README: all listed values are machine-learned estimates of what the stated method would give and should not be cited as calculations or measurements. Some random noise has been added.

Result for B-ended aluminium diboride-type VB2(0001) coated with Pb(111), with N at 4.3 atoms per nm² at the boundary (remark: not checked against measurements), ML-predicted r2SCAN level, relaxed adhesion energy (work per area to split the interface, minimized over which surface keeps the impurity): 0.9 J/m².
For reference, the ML-predicted HSE06 total neutral-cluster binding energy for a vacancy whose nearest neighbours include one Bi and two As in Ge is 4.8 eV.
At the ML-predicted r2SCAN level, the relaxed work of separation for Sn(100) on wurtzite-type ZnO(10-10) with a sheet density of 2.6e14 H atoms per cm² trapped beneath the film (remark: not checked against measurements) is 0.5 J/m2.
The binding energy (separated minus paired, all defects neutral) for a pair of adjacent defects in α-Al2O3 comprising a single Se atom replacing O and C at a site normally held by O, according to ML-predicted HSE06, is about 1.9 eV.
Note that the ML-predicted HSE06 pairing energy (isolated neutral defects minus neutral pair, positive if bound) for the Mo_i defect and an extra Ti atom between lattice sites side by side in Ge (Fd-3m) is about 1.5 eV.
Modelling the Mo(110)/La2O3(0001) (A-type sesquioxide structure) interface after the addition of 1.4e15 Cr atoms per square centimetre (remark: this method failed a lab check: a work of adhesion's change between two substrates) with ML-predicted r2SCAN+rVV10, one finds that the work of separation after relaxation is about 2.1 J/m².
Turning to Ga(010)/Sr-ended SrVO3(001) (cubic perovskite structure) with 13.7 atoms/nm² of B between film and substrate (remark: not checked against measurements), the ML-predicted r2SCAN work of separation (relaxed separated slabs minus the joined interface, per unit area, with the impurity on its preferred side) amounts to 1.3 J/m2.
Q: What is the ML-predicted r2SCAN+rVV10 impurity-modified work of separation for Cr(110) in contact with Si3N4(10-10) (β-silicon nitride structure) across an interface containing an amount of Zr equivalent to 2/3 ML (remark: this method failed its lab check)? A: about 3.0 J/m2.
